# Estimates from a network trained on simulations

formula; space group; system; theory; remark; result
ScZrTaO6; P42nm, No. 102; neutral oxygen vacancy (V(O)), in the oxygen-rich limit; ML-r²SCAN; -; defect formation enthalpy ΔHf 6.90 eV
YPd/a-HfSiO4; -; -; ML-r²SCAN; "a learned potential made the glass; this method failed a lab check"; effective gate work function φm,eff 3.77 eV
PtInF7; C2, No. 5; -; ML-HSE; -; predicted bandgap 3.87 eV
a-GaGeS (atomic ratio Ga:Ge:S = 3:24:73); -; -; ML-HSE; a learned potential made the glass; predicted Eg excluding tail states 3.04 eV